SrZrN2 (space group P-6m2, hexagonal), (11-20) face, from the bulk band edges
functional: ML-r2SCAN
ionization energy: 2.57 eV

GaNi5I8 (space group F-43m, cubic)
functional: ML-r2SCAN
estimated E_gap: 0.00 eV

Pt3Se4 (space group R-3, rhombohedral), Pt and Se on each other's sites, charge: 0
functional: ML-r2SCAN+rVV10
E_f (close antisite pair): 2.59 eV

Ba4Zn2AgAu (space group R3m, rhombohedral), neutral Ba vacancy defect, Ba-rich
functional: ML-r2SCAN
energy of formation: 1.56 eV

LaScGaN3 (space group Cc, monoclinic), Zr on the La site
functional: ML-HSE06
remark: further charges may be stable
E(+1/0) - E_VBM: 2.98 eV

SrZn2P2 (space group P-3m1, trigonal), (10-11) face
functional: ML-r2SCAN
ionization energy: 3.76 eV

Au2InAlS4 (space group I-4, tetragonal), S vacancy defect, in the growth that favours it most
functional: ML-r2SCAN with HSE06 band edges
remark: further charges may be stable
ΔHf (EF = E_VBM + Eg/2): 1.49 eV

Sn (space group Fd-3m), dilute Ba solute
functional: ML-r2SCAN
enthalpy of solution from the pure element: -0.02 eV

BP(001) with an YNi3 overlayer
functional: ML-r2SCAN
interfacial energy σ: 0.39 J/m2

Ca3MgPd3 (space group Cmcm, orthorhombic)
functional: ML-r2SCAN
plasma energy ħω_p: 3.86 eV

InAlN (In fraction 0.125)/In0.3125Al0.5625Ga0.125N heterojunction, coherently strained to (10−10)-oriented GaN
functional: ML-HSE06 with spin–orbit coupling
remark: this method failed a lab check
conduction band offset ΔEc (positive if lower in In0.125Al0.875N): -0.81 eV

P-3m1 Ta2C(10-10) on R3m Ga3PO7(11-20)
functional: ML-r2SCAN+rVV10
remark: this method failed a lab check
work of separation (WoS): 3.75 J/m2

Ba8Y3Pt4O18 (space group Pm-3m), (111) surface
functional: ML-RPBE
ΔE_OOH* (RPBE): 2.78 eV

amorphous As85Hf15 oxide
functional: ML-r2SCAN+rVV10
remark: a learned potential made the glass
ΔE_form: -1.83 eV per atom

Mg3HgSe4 (space group P-43m), Al on Mg's site
functional: ML-r2SCAN+rVV10 with HSE06 band edges
remark: further charges may be stable
E(+1/0) - E_VBM: 2.30 eV

Li2CoBr4 (space group P2/m)
functional: ML-r2SCAN+U and HSE06
electronic contribution to the dielectric constant: 3.51